Surrogate-model predictions

With ML-estimated r2SCAN+rVV10, we obtain for Im-3 IrP3(100) on Pm-3m CsPbCl3(100) an interfacial work of separation of 0.4 J/m^2.